Values estimated by a neural network for real and hypothetical materials (not first-principles results)

[ML-r2SCAN+rVV10 with HSE06 band edges] I4/mcm BaTe2(112) on I4/mmm BaO2(001): conduction offset (film less substrate) = -0.64 eV
[ML-r2SCAN+rVV10 with HSE06 band edges] CsPbBr3(100) (Pm-3m) on a MgIn2S4(100) (Fd-3m) substrate: conduction offset (film less substrate) = 0.27 eV
[ML-r2SCAN+rVV10 with HSE06 band edges] MgTe(11-20) (P6_3mc) on a KTbS2(10-14) (R-3m) substrate (remark: 4f levels left out): conduction offset (film less substrate) = 0.70 eV
[ML-r2SCAN+rVV10 with HSE06 band edges] Nd2O2Se(0001) (P-3m1) on a BaSe(100) (Fm-3m) substrate (remark: 4f levels left out): conduction offset (film less substrate) = 0.53 eV
[ML-r2SCAN+rVV10 with HSE06 band edges] Ga2AsP(112) (P-4m2) [zincblende (110)] on an IrP3(100) (Im-3) substrate: conduction offset (film less substrate) = 0.00 eV
[ML-r2SCAN+rVV10 with HSE06 band edges] SrAl4O7(110) (C2/c) on a CaZn2P2(0001) (P-3m1) substrate: conduction offset (film less substrate) = 0.83 eV
[ML-r2SCAN+rVV10 with HSE06 band edges] Cu2ZnGeTe4(001) (I-4) on an InSb(110) (F-43m) substrate: conduction offset (film less substrate) = 0.28 eV
[ML-r2SCAN+rVV10 with HSE06 band edges] K2PtCl4(001) (P4/mmm) on a SiO2(10-10) (P3_221) substrate, fit 2: conduction offset (film less substrate) = -0.17 eV
[ML-r2SCAN+rVV10 with HSE06 band edges] CdAs2(100) (I4_122) on a BP(100) (F-43m) substrate: conduction offset (film less substrate) = -1.09 eV
[ML-r2SCAN+rVV10 with HSE06 band edges] SiO2(101) (I-42d) on a SnWO4(010) (Pnna) substrate: conduction offset (film less substrate) = 2.40 eV
[ML-r2SCAN+rVV10 with HSE06 band edges] CaO(100) (Fm-3m) on a LaScO3(100) (Pnma) substrate: conduction offset (film less substrate) = 0.13 eV
[ML-r2SCAN+rVV10 with HSE06 band edges] La2O3(01-11) (P-3m1) on an AlInN2(010) (Pmc2_1) [wurtzite (10-10)] substrate: conduction offset (film less substrate) = 1.67 eV
[ML-r2SCAN+rVV10 with HSE06 band edges] KH(100) (Fm-3m) on a Ga2O3(100) (C2/m) substrate: conduction offset (film less substrate) = 1.88 eV
[ML-r2SCAN+rVV10 with HSE06 band edges] RbSmS2(10-14) (R-3m) on a CdS(10-10) (P6_3mc) substrate (remark: 4f levels left out): conduction offset (film less substrate) = 0.95 eV
[ML-r2SCAN+rVV10 with HSE06 band edges] CuInS2(110) (I-42d) on a Cu2O(111) (Pn-3m) substrate: conduction offset (film less substrate) = -0.70 eV
[ML-r2SCAN+rVV10 with HSE06 band edges] PtGeSe(010) (Pca2_1) on a Ge(100) (Fd-3m) substrate: conduction offset (film less substrate) = -0.45 eV